Estimates, from a fitted model

For each compound: ML-estimated volume per atom V₀ [Å³ per atom]; ML-estimated Debye temperature Θ_D [K]
Nd4 O10 V3 | 12.22 440
LaMn2 | 20.3 220
Al10 Ru2 Yb1 | 16.32 420
Ca1 Ge1 O5 V1 | 11.81 510
Cl5 Cu2 H4 N1 O6 Se1 | 15.29 220
In3 P8 Rb9 S29 | 27.3 190
InH<sub>1.4</sub>F<sub>0.6</sub>Zr<sub>6</sub>S<sub>4</sub>Cl<sub>4</sub>N<sub>2</sub> (Pnma) | 19.00 280
Ba4SeO2 | 30.3 180